Estimates, from a fitted model

Columns: ML-estimated band gap E_g [eV]; ML-estimated θ_D [K]; ML-estimated atomic volume [Å³ per atom]; ML-estimated bulk modulus K [GPa]; ML-estimated energy of formation [eV/atom]
Cu0.95Ag1.05ZnSnSe4, 1.00 215 24.4 54 -0.45
Pb0.5Eu0.5Te0.6Se0.35S0.05, 0.82 172 32.2 38.5 -1.22
Y2Li2GeS6, 3.11 324 20.9 48.9 -1.67
Mg0.98Cd0.02C2, 3.85 439 13.00 72 0.31
FeP1.2As2.8, 0.13 485 16.30 114 -0.25
V4Cr1.88Fe0.12O13, 2.25 438 13.83 61 -2.34
ScSiH9C3Cl2O, 5.14 284 12.59 12.3 -0.72
Ge2As2S2Se3, 1.79 197 24.8 21.5 -0.27